Compound & Method & Remark & Valence offset (film less substrate) [eV] \\
\hline
P6$_{3}$/mmc InGaO$_{3}$(0001)/P$\bar{3}$m1 SnS$_{2}$(0001) stack & ML-r²SCAN+rVV10 with HSE06 band edges & - & -0.70 \\
R$\bar{3}$m GeSb$_{2}$Te$_{4}$(0001)/R$\bar{3}$m AgInO$_{2}$(01$\bar{1}$2) stack & ML-r²SCAN+rVV10 with HSE06 band edges & - & 1.14 \\
R$\bar{3}$m RbTmS$_{2}$(10$\bar{1}$4)/P2/c ScTaO$_{4}$(11$\bar{1}$) stack & ML-r²SCAN+rVV10 with HSE06 band edges & 4f levels left out & 2.52 \\
Fd$\bar{3}$m Si(111)/I4$_{1}$/a NbO$_{2}$(100) stack & ML-r²SCAN+rVV10 with HSE06 band edges & - & 0.56 \\
Cmcm DyCl3(010) on R-3m RbLuS2(10-14) & ML-r²SCAN+rVV10 with HSE06 band edges & 4f levels left out & -3.26 \\
I$\bar{4}$2d AgGaTe$_{2}$(110)/Fm$\bar{3}$m PbS(110) stack & ML-r²SCAN+rVV10 with HSE06 band edges & - & 0.20 \\
Pmn2$_{1}$ Cu$_{2}$CdSiS$_{4}$(010)/Cm YGa$_{3}$N$_{4}$(010) [wurtzite (11-20)] stack & ML-r²SCAN+rVV10 with HSE06 band edges & - & 0.31 \\
I4$_{1}$/a BaMoO$_{4}$(001)/Pm$\bar{3}$m LaAlO$_{3}$(110) stack & ML-r²SCAN+rVV10 with HSE06 band edges & - & -1.52 \\
Fm-3m Ba2MgWO6(100) on I4/mmm Ba2HfS4(110) & ML-r²SCAN+rVV10 with HSE06 band edges & - & -1.81 \\
R$\bar{3}$m NaHF$_{2}$(01$\bar{1}$2)/P$\bar{3}$m1 HfS$_{2}$(0001) stack & ML-r²SCAN+rVV10 with HSE06 band edges & - & -3.00 \\
Fm$\bar{3}$m HgF$_{2}$(110)/R$\bar{3}$c GaF$_{3}$(01$\bar{1}$2) stack & ML-r²SCAN+rVV10 with HSE06 band edges & - & 3.67 \\
Pnma K2SO4(100) on P-3m1 Mg3Sb2(0001) & ML-r²SCAN+rVV10 with HSE06 band edges & - & -5.15 \\
I4/mmm CsAuCl$_{3}$(001)/P4/mbm KAlF$_{4}$(001) stack & ML-r²SCAN+rVV10 with HSE06 band edges & - & 3.21 \\
P4$_{1}$2$_{1}$2 SiO$_{2}$(001)/P$\bar{4}$3m Cu$_{3}$VS$_{4}$(110) stack & ML-r²SCAN+rVV10 with HSE06 band edges & - & -3.20 \\
F-43m CdTe(110) on R3m RbIO3(11-20) & ML-r²SCAN+rVV10 with HSE06 band edges & - & 1.88 \\
Fm$\bar{3}$m CaF$_{2}$(111)/P2$_{1}$2$_{1}$2$_{1}$ KAs(010) stack & ML-r²SCAN+rVV10 with HSE06 band edges & - & -6.90 \\